compound, space group, theory, shear modulus [GPa]
MgZn4Mo3PtO13, C2/m, ML-DFT (r2SCAN), 56
NaScTi6C8, Fm-3m, ML-DFT (r2SCAN), 122
PtIr, P6/mmm, ML-DFT (r2SCAN), 99
BaZrSnBi3, I4/mmm, ML-r²SCAN+rVV10, 23.3
Cs3K3Rb2ScBi3, P4/nmm, ML-r²SCAN+rVV10, 5.5
Cs2VNbO6, R3m, ML-DFT (r2SCAN), 21.9
Cr3(P2O7)2, P-1, ML-r²SCAN+U, 54
GaAl3(BO3)4, R32, ML-r²SCAN+rVV10, 124
Hf2Ga2Ni14P5, Amm2, ML-DFT (r2SCAN), 76
Zr3PtAl3Si2, P-62m, ML-DFT (r2SCAN), 64
Fr2GeP2, Ibam, ML-r²SCAN+rVV10, 8.1
La3ScO, Pm-3m, ML-r²SCAN+U, 32.1
Sr2CuAl2, Immm, ML-DFT (r2SCAN), 23.4
BaTbON, Pca21, ML-DFT (r2SCAN), 21.2
RuB12, Fm-3m, ML-DFT (r2SCAN), 207
CsY2Ge2NbN6, P-3m1, ML-r²SCAN+rVV10, 59